Estimated by a model fitted to DFT

an AlAs(100)/SrTiO3(100) stack was studied in surrogate r2SCAN+rVV10, where its work per unit area to separate the interface into two free surfaces equals 1.9 J/m2.
a HfSiS(001)/Nb5N6(10-10) stack was studied in surrogate r2SCAN+rVV10, where its work per unit area to separate the interface into two free surfaces equals 1.9 J/m2.
Within surrogate r2SCAN+rVV10, a ZrN(100)/SrAg5(10-10) stack is found to have a work per unit area to separate the interface into two free surfaces of 1.5 J/m2.
P-3m1 Ta2C(0001) on P6/mmm MgB2(10-11) was studied in surrogate r2SCAN+rVV10, where its work per unit area to separate the interface into two free surfaces equals 4.3 J/m2.
a CaHI(001)/InP(100) stack was studied in surrogate r2SCAN+rVV10, where its work per unit area to separate the interface into two free surfaces equals 0.3 J/m2.
a TaRu(110)/VTc(100) stack was studied in surrogate r2SCAN+rVV10, where its work per unit area to separate the interface into two free surfaces equals 5.6 J/m2.
a SrMoO4(101)/SrWO4(112) stack was studied in surrogate r2SCAN+rVV10, where its work per unit area to separate the interface into two free surfaces equals 0.7 J/m2.
Within surrogate r2SCAN+rVV10, a Co2Al9(101)/Ag2F(01-11) stack is found to have a work per unit area to separate the interface into two free surfaces of 2.3 J/m2.
an YPd3(100)/Hf3Al3C5(0001) stack was studied in surrogate r2SCAN+rVV10, where its work per unit area to separate the interface into two free surfaces equals 4.2 J/m2.
an Ir3Si(101)/TiO2(110) [P4_2/mnm] stack was studied in surrogate r2SCAN+rVV10 (remark: this method failed a lab check: work of separation), where its work per unit area to separate the interface into two free surfaces equals 1.1 J/m2.
Within surrogate r2SCAN+rVV10, a LaRh(010)/VNi3(101) stack is found to have a work per unit area to separate the interface into two free surfaces of 3.1 J/m2.
Pm-3m ScRh3(100) on I41md NbP(001) was studied in surrogate r2SCAN+rVV10, where its work per unit area to separate the interface into two free surfaces equals 5 J/m2.